Machine-learning estimates, not calculations

| Formula | Symmetry | Case | Theory | Remark | Result |
|---|---|---|---|---|---|
| hexagonal lanthana | P-3m1 | In_La-Ta_La pair | ML-predicted HSE06 | shallow levels aren't counted | transition level above valence band (0/-2) 4.66 eV |
| gallium(III) nitride (GaN) | - | Ag_Ga-Cl_N pair | ML-estimated HSE06 | shallow levels aren't counted | transition level above valence band (+2/+1) 0.02 eV |
| α-quartz SiO2 | P3221 | Be on Si's site next to Sn on Si's site | surrogate HSE06 | shallow levels aren't counted | transition level above valence band (0/-1) 2.45 eV |
| monoclinic hafnia | - | Fe_Hf-Ni_i pair | estimated HSE06 | shallow levels aren't counted | transition level above valence band (+3/+2) 0.33 eV |
| 3C-SiC | F-43m | B on C's site next to Ge on Si's site | ML-HSE06 | shallow levels aren't counted | transition level above valence band (0/-1) 0.77 eV |
| theta-Al2O3 | C2/m | C on Al's site next to Mg on Al's site | surrogate HSE06 | shallow levels aren't counted | transition level above valence band (+1/0) 0.83 eV |
| boron nitride (BN) | F-43m | As_N-Na_i pair | surrogate HSE06 | shallow levels aren't counted | transition level above valence band (0/-1) 5.74 eV |